Estimates, from a fitted model

# ML-estimated static dielectric constant; ML-estimated rigidity modulus [GPa]; ML-estimated incompressibility [GPa]; ML-estimated hardness [gigapascals]; ML-estimated enthalpy of formation from the elements [eV/atom]
Ho2Pb2O7 = 24 75 167 9.6 -2.3
CsAlS2 = 7.4 9.9 21.5 1.35 -1.6
K2Si3GeO9 (P63/m, #176) = 6.9 54 91 6.9 -2.8
YAg3Ge3O9 = 10 29.9 99 4.72 -1.7
EuNbMnO6 (Pnma, #62) = 27 71 151 8.9 -2.8
Sr2Ga2GeO7 = 10 41.4 94 7.1 -2.6
TbZnSbO = 25 29.0 78 4.53 -1.8
AsH4CuNbO4 (Pna21, #33) = 10 23.5 49.0 3.81 -1.2
Pr0.97Lu0.03ZnSbO = 26 28.8 72 4.24 -1.8
YbBi2ClS4 = 32 23.4 47.6 1.51 -1.1
Cs2NiV4O12 = 10 23.7 44.2 4.87 -2.3
GdCoO3 = 18 93 177 11.2 -2.6
BaScSbO = 21 30.5 57 4.17 -2.2
CaMg3Nb2O9 = 16 79 148 9.6 -3.1
W0.25Te0.75O3 = 20 91 102 8.4 -1.3
Sn3(LaO3)4 = 18 76 170 8.6 -3.0
Sr7Ga6CO18 = 11 40.3 90 5.9 -2.7
Na3ZnPCO7 = 7.3 27.5 55 2.89 -2.2
Li3NdSbAs = 21 38.0 48.6 3.40 -1.0
SrZr(SiO3)3 = 8 56 117 9.4 -3.4
Ba3Ge2O7 = 11 30.6 70 4.24 -2.7
Ca0.64Zn0.36O = 14 64 115 5.7 -2.7
EuHfTaO6 = 25 81 160 9.4 -3.5
PbMnO3 = 69 54 91 5.1 -1.6
VCO4 = 8 40.1 56 6.7 -2.0
ZnPbO3 = 18 44.0 155 5.2 -1.3
Al1.99Ga0.01GeO5 = 7.9 93 161 10.8 -2.9
Y1.97Sc0.03O3 = 12 67 148 8.5 -4.0
Ag2CS3 (C2/m, #12) = 13 10.7 31.5 0.82 -0.03
Y0.3VBi0.7O4 = 31 38.3 93 4.92 -2.3
NdNbSr2O6 = 31 63 131 6.7 -3.3
ErHfTaO6 = 22 88 171 7.6 -3.6